In₂Ca₃Si₃O₁₂ (space group #230), magnesium replacing indium
functional: ML-r2SCAN with HSE06 band edges
remark: further charges may be stable
(0/-1) CTL above the VBM: 1.5 eV

strontium zinc antimonide (Sr₂ZnSb₂) (space group #36), zinc vacancy defect
functional: ML-HSE06
remark: further charges may be stable
(0/-1) CTL above the VBM: 0.0 eV

CaY2ZrO6 (space group R3), Al on Zr's site
functional: ML-r2SCAN with HSE06 band edges
remark: further charges may be stable
(0/-1) CTL above the VBM: 1.5 eV

zinc gallium sulfide (ZnGa₂S₄) (space group #82), phosphorus replacing sulfur
functional: ML-r2SCAN with HSE06 band edges
remark: further charges may be stable
(0/-1) CTL above the VBM: 1.6 eV

YSi₃N₅ (space group #19), calcium replacing yttrium
functional: ML-r2SCAN with HSE06 band edges
remark: further charges may be stable
(0/-1) CTL above the VBM: 1.1 eV

MgAgAsO₄ (space group #82), nitrogen replacing oxygen
functional: ML-DD-RSH-CAM
remark: further charges may be stable
(0/-1) CTL above the VBM: 4.0 eV

Ge(TeO3)2 (space group P21/c), N on O's site
functional: ML-HSE06
remark: further charges may be stable
(0/-1) CTL above the VBM: 2.2 eV

SnBe₂SiAs₄ (space group #82), aluminum replacing tin
functional: ML-r2SCAN with HSE06 band edges
remark: further charges may be stable
(0/-1) CTL above the VBM: 0.0 eV

Sr₇HfB₆O₁₈ (space group #148), chlorine replacing oxygen
functional: ML-HSE06
remark: further charges may be stable
(0/-1) CTL above the VBM: 4.9 eV

barium neodymium gallium oxide (BaNdGaO₄) (space group #19), magnesium replacing gallium
functional: ML-HSE06
remark: further charges may be stable; 4f levels left out
(0/-1) CTL above the VBM: 0.9 eV

strontium cadmium molybdenum oxide (Sr₂CdMoO₆) (space group #87), cadmium-on-strontium antisite
functional: ML-DD-RSH-CAM
remark: further charges may be stable
(0/-1) CTL above the VBM: 4.2 eV

barium tin oxide (BaSnO₃) (space group #140), nitrogen replacing oxygen
functional: ML-HSE06
remark: further charges may be stable
(0/-1) CTL above the VBM: 2.2 eV

MgBeSn2P4 (space group I-4), O on P's site
functional: ML-DD-RSH-CAM
remark: further charges may be stable
(0/-1) CTL above the VBM: 0.9 eV

Ra3GeO (space group Pnma), B on Ge's site
functional: ML-HSE06
remark: further charges may be stable
(0/-1) CTL above the VBM: 0.4 eV

Cd₂As₂Te (space group #17), lithium replacing cadmium
functional: ML-r2SCAN with HSE06 band edges
remark: further charges may be stable
(0/-1) CTL above the VBM: 0.0 eV

actinium chloride (AcCl₃) (space group #176), oxygen replacing chlorine
functional: ML-HSE06
remark: further charges may be stable
(0/-1) CTL above the VBM: 1.8 eV